Machine-learning estimates, not calculations

Q: What does surrogate r²SCAN+rVV10 give for ZrRh3(110) (Pm-3m) deposited on HfGe2(010) (Cmcm)?
A: The interfacial work of separation is 4.7 J/m².

Task: estimate the surrogate r²SCAN+rVV10 result for Cmcm CaAg(010) on P63/mmc Ru(10-10).
Answer: interfacial work of separation 2.7 J/m²

Task: estimate the surrogate r²SCAN+rVV10 result for RuAl2(001) (Fddd) deposited on Na2Se(111) (Fm-3m).
Answer: interfacial work of separation 0.5 J/m²

Q: What does surrogate r²SCAN+rVV10 give for Mg(0001) (P63/mmc) deposited on CaTa4O11(11-20) (P6322) (remark: this method failed a lab check: work of separation)?
A: The interfacial work of separation is 1.4 J/m².

Task: estimate the surrogate r²SCAN+rVV10 result for Ir(110) (Fm-3m) deposited on Ni3N(10-11) (P6322).
Answer: interfacial work of separation 5 J/m²

Q: What does surrogate r²SCAN+rVV10 give for P63/mmc Ta4AlC3(0001) on P-3m1 HfS2(0001) (remark: this method failed a lab check: work of separation)?
A: The interfacial work of separation is 1.7 J/m².

Q: What does surrogate r²SCAN+rVV10 give for Pt(111) (Fm-3m) deposited on Na(100) (Im-3m)?
A: The interfacial work of separation is 2.1 J/m².

Q: What does surrogate r²SCAN+rVV10 give for BaNbO3(100) (Pm-3m) deposited on Cu2CdGeTe4(001) (I-42m) (remark: this method failed a lab check: work of separation)?
A: The interfacial work of separation is 1.5 J/m².